Crystal, Space group, Theory, Transverse sound velocity [km/s]
Nb3Ga7Co3W12, Pmn21, ML-r²SCAN, 2.88
MnRhVSe4, P41212, ML-r²SCAN, 2.27
Zr2Nb7Pb, P4/mmm, ML-r²SCAN, 1.90
CdTiN2, I-42d, ML-r²SCAN, 3.02
Sc2HfAs3, I4/mmm, ML-r²SCAN, 3.22
YTiNi, P4/nmm, ML-r²SCAN, 2.46
Ba6LiLa3InSn3, I-42m, ML-r²SCAN, 1.63
La2Ni21B6, P4132, ML-r²SCAN, 2.95